Task: estimate the ML-r²SCAN+rVV10 result for a-Al0.62La0.38O0.98N0.35 (remark: a learned potential made the glass).
Answer: Young's modulus 110 GPa

Task: estimate the ML-r²SCAN+rVV10 result for a-Si0.72Al0.19Ba0.09O0.39N0.95 (remark: a learned potential made the glass).
Answer: Young's modulus 165 GPa

Task: estimate the ML-r²SCAN+rVV10 result for a-Al2O3–HfO2–La2O3 (45.4 mol% Al2O3, 46.2 mol% HfO2, 8.5 mol% La2O3) (remark: a learned potential made the glass).
Answer: Young's modulus 136 GPa

Q: What does ML-r²SCAN+rVV10 give for a-Ge55Te34Sb11 (remark: a learned potential made the glass)?
A: The Young's modulus is 39 GPa.